These calculated values have been blurred a little, so none is exact

At the approximate HSE06 level, aluminum at a silicon site next to yttrium on the zirconium site in ZrSiO4 (I41/amd) (remark: the host may rearrange around Al_Si–Y_Zr(+1)) shows a pair binding energy (Al_Si(+1) + Y_Zr(0) → Al_Si–Y_Zr(+1)) of 0.23 eV. At the approximate HSE06 level, S at a site normally held by Si in the first coordination shell of the N_Si substitutional defect in Si-I shows an energy gain upon N_Si(0) + S_Si(0) → N_Si–S_Si(0) of 2.49 eV. According to approximate HSE06, the interstitial Mg atom in charge state +2 in MoS2 (bulk 2H) has a long-range migration barrier (within the (0 0 1) plane) of 0.83 eV. According to approximate r2SCAN, Br interstitial in the +1 charge state in MgO (Fm-3m) (rock-salt) (remark: The lowest form's or the saddle's largest moves, in the smaller cell and then in HSE06, add up to over 0.8 Å, so HSE06's value is less sure) has a migration enthalpy (in all three dimensions) of 2.08 eV. At the approximate r2SCAN level, P(i) with charge +5 in La2O3 (hexagonal) (remark: The lowest form's or the saddle's largest moves, in the smaller cell and then in HSE06, add up to over 0.8 Å, so HSE06's value is less sure) shows a hopping barrier for long-range diffusion (within the (0 0 1) plane) of 2.53 eV. According to approximate HSE06, a nearest-neighbor pair of a V_Si vacancy and P at a Si site in beta-Si3N4 (remark: P_Si–v_Si(-5) may not be converged; P_Si–v_Si can rearrange into a lower defect; some electrons of P_Si(-3) may be the host's own; v_Si(-4) may not be converged; v_Si can rearrange into a lower defect) has a binding energy evaluated at the conduction band's bottom of -2.27 eV. According to approximate HSE06, yttrium on the hafnium site beside an Y_Hf substitution in baddeleyite-type HfO2 has a fixed-charge binding energy for Y_Hf(-1) + Y_Hf(-1) → Y_Hf–Y_Hf(-2) of -0.56 eV. According to approximate HSE06, one Ge atom in place of a host Al atom next to the N interstitial in wurtzite AlN (P63mc) (remark: the host may rearrange around Ge_Al–N_i(-4); Ge_Al–N_i(-4) may not be converged) has a ε(-2/-4) − E_V of 5.34 eV. At the approximate HSE06 level, P substituting for Si adjacent to one P atom in place of a host Si atom in zinc-blende SiC shows a complex binding energy, P_Si(+1) + P_Si(+1) → P_Si–P_Si(+2) of -0.44 eV. At the approximate HSE06 level, Ge on Ga's site next to S on O's site in β-Ga2O3 shows a defect-pair binding energy for Ge_Ga(+1) + S_O(+2) → Ge_Ga–S_O(+3) of -0.97 eV. According to approximate HSE06, the V_O-V_O pair in HfSiO4 (I41/amd) has an energy lowering upon pairing, v_O(-2) + v_O(-2) → v_O–v_O(-4) of -0.06 eV. According to approximate HSE06, Si at a site normally held by In in the first coordination shell of Mg on the In sublattice in bixbyite In2O3 (Ia-3) has a binding energy (positive if they attract) (Mg_In(-1) + Si_In(+1) → Mg_In–Si_In(0)) of 0.85 eV.